Surrogate-model predictions

Calculations on interstitial As (As_i) diffusion in hafnia (HfO2) (space group Pca2_1, #29) (polar orthorhombic, neutral) with surrogate hybrid DFT (HSE06) yield a migration barrier of 1.19 eV.
With surrogate hybrid DFT (HSE06), we obtain for Zn substituting for B neighboring Si substituting for B in c-boron arsenide an E_b (positive if bound) for Si_B[+1] + Zn_B[-1] ⇌ (Si_B-Zn_B)[0] of 0.44 eV.
Calculations on Fe substituting for Ga neighboring Br substituting for N in gallium nitride (GaN) with ML-estimated hybrid DFT (HSE06) yield an E_b (positive if bound) for Br_N[+2] + Fe_Ga[0] ⇌ (Br_N-Fe_Ga)[+2] of 0.18 eV.
With ML-hybrid DFT (HSE06), we obtain for W substituting for Zr neighboring Sc substituting for Zr in monoclinic zirconium dioxide (space group P2_1/c, #14) an E_b (positive if bound) for Sc_Zr[0] + W_Zr[+2] ⇌ (Sc_Zr-W_Zr)[+2] of 0.21 eV.
Calculations on P substituting for Si neighboring As substituting for O in α-quartz silica (space group P3_221, #154) with estimated hybrid DFT (HSE06) yield an E_b (positive if bound) for neutral pair from neutral constituents of 4.83 eV.
Calculations on interstitial Cl (Cl_i) diffusion in silicon carbide (SiC) (space group P6_3mc, #186) (4H, +3 charge state) with ML-estimated hybrid DFT (HSE06) yield a migration barrier of 2.35 eV.
Calculations on F in an interstitial position neighboring a substitutional Te impurity in germanium (Ge) with ML-hybrid DFT (HSE06) yield an E_b (positive if bound) for neutral pair from neutral constituents of 1.54 eV.
With ML-hybrid DFT (HSE06), we obtain for In substituting for Si neighboring Ba substituting for Si in β-silicon nitride (remark: shallow levels aren't counted) an E_c − ε(+1/0) of 5.2 eV.
Calculations on interstitial I (I_i) diffusion in silicon (Si) (+1 charge state) with estimated hybrid DFT (HSE06) yield a migration barrier of 1.88 eV.
Calculations on N in an interstitial position neighboring a vacancy on the Be sublattice in wurtzite beryllium oxide with estimated hybrid DFT (HSE06) yield an E_b (positive if bound) for V_Be[0] + N_i[+2] ⇌ (V_Be-N_i)[+2] of 4.02 eV.
Calculations on Mo migration by the vacancy mechanism in InP (space group F-43m) (zinc-blende, on In's site, paired with a vacancy of In, charge -2) with surrogate DFT (r2SCAN) yield a migration barrier of 2.02 eV.
Calculations on N in an interstitial position neighboring Mg substituting for In in IGZO (InGaZnO4) (space group P2/m, #10) (atomically ordered alloy) with surrogate hybrid DFT (HSE06) yield an E_b (positive if bound) for Mg_In[-1] + N_i[+2] ⇌ (Mg_In-N_i)[+1] of 1.49 eV.
With estimated hybrid DFT (HSE06), we obtain for Ti substituting for Al neighboring B substituting for Al in α-aluminum oxide (space group R-3c, #167) an E_b (positive if bound) for B_Al[0] + Ti_Al[0] ⇌ (B_Al-Ti_Al)[0] of 0.32 eV.
Calculations on Ga migration by the interstitial mechanism in TiO2 (space group I41/amd) (anatase, charge +1) with ML-predicted DFT (r2SCAN) yield a migration barrier of 0.96 eV.
Calculations on a vacancy on the Ga sublattice neighboring Li substituting for Ga in β-gallium(III) oxide (space group C2/m, #12) with ML-estimated hybrid DFT (HSE06) yield an E_b (positive if bound) for Li_Ga[+1] + V_Ga[+1] ⇌ (Li_Ga-V_Ga)[+2] of 1.03 eV.
Calculations on Mg substituting for Si neighboring Ag substituting for Si in zircon-type hafnium silicate with estimated hybrid DFT (HSE06) yield an E_b (positive if bound) for Fermi level at the valence band maximum of 0.29 eV.